two-layer O$_3$SeBr$_7$ by ML-r2SCAN+rVV10 (remark: this method failed a lab check) → ideal work of separation 0.216 J m⁻²